Estimates, from a fitted model

Columns: ML-estimated total thermal conductivity [W/(m K)]; ML-estimated polycrystalline Young's modulus [GPa]; ML-estimated formation enthalpy [eV per atom]; ML-estimated volume per atom [Å³ per atom]; ML-estimated highest phonon frequency [cm⁻¹]
MgGeAs2 is 8.4, 71, -0.34, 24.3, 310
Pr4ScCo is 0.79, 44.8, -0.15, 28.5, 180
Mo0.6Cr0.4O3 is 3.40, 42.1, -1.8, 14.52, 1100
ErH3 is 6.7, 135, -0.62, 9.24, 1500
NiAu3 is 94, 105, 0.04, 15.36, 190
FeRh3Ga4 is 25.5, 196, -0.60, 13.50, 260
IrGe2 (Pnnm, no. 58) is 14.0, 176, -0.32, 16.56, 270
Te2NiS4 is 2.13, 44.0, -0.16, 22.8, 410